Rough figures, taken from calculations and perturbed at random

| formula | space group | system | functional | remark | ε(-3/-1) − E_v [eV] |
|---|---|---|---|---|---|
| α-quartz SiO2 | P3221 | interstitial H next to interstitial O | approximate HSE06 hybrid DFT | H_i–O_i(-3) may not be converged; at or just beyond a band edge in HSE06 | 8.58 |